Machine-learning estimates, not calculations

| crystal | symmetry | system | functional | remark | result |
|---|---|---|---|---|---|
| silicon | - | Pt on Si's site next to interstitial Si | ML-estimated HSE06 | shallow levels aren't counted | E(0/-1) − E_VBM 0.93 eV |
| zinc-blende AlAs | - | Ag on Al's site next to Te on As's site | ML-estimated HSE06 | - | reaction energy gain for Ag_Al(-1) + Te_As(+1) → Ag_Al–Te_As(0) 0.69 eV |
| InP | - | N interstitial carrying total charge +2, zinc-blende | estimated r2SCAN | - | hopping barrier for long-range diffusion 1.53 eV |
| rhombohedral LaAlO3 | - | interstitial Ge carrying total charge +2 | surrogate r2SCAN | - | migration barrier 1.59 eV |
| zircon, ZrSiO4 | - | Fe_Zr-V_Zr complex | ML-estimated HSE06 | - | charge-conserving binding energy for Fe_Zr(-1) + v_Zr(-1) → Fe_Zr–v_Zr(-2) 0.39 eV |
| monoclinic ZrO2 | P21/c | Cu_Zr-In_Zr complex | ML-predicted HSE06 | - | pair binding energy at total charge -2 0.19 eV |
| litharge-type SnO | - | interstitial Zr, q = +4 | ML-estimated HSE06 | - | migration energy 1.28 eV |
| hexagonal GaN | - | La on Ga's site next to a vacancy of Ga | ML-HSE06 | shallow levels aren't counted | transition level above valence band (+1/0) 0.93 eV |